ML estimates for possibly hypothetical materials:

We ran ML-r²SCAN on Li4V2O8·4H2O in No. 14 and found that its conduction-band effective mass is 14 m_e. When BaIn2F6 in No. 15 is calculated with ML-r²SCAN, the conduction-band effective mass is 1.0 m_e. When C10H9Cl2N3O5 in No. 2 is calculated with ML-r2SCAN+rVV10, the conduction-band effective mass is 8 m_e. We ran ML-r2SCAN+rVV10 on Cs2Li2P2S6 in No. 12 and found that its conduction-band effective mass is 0.7 m_e.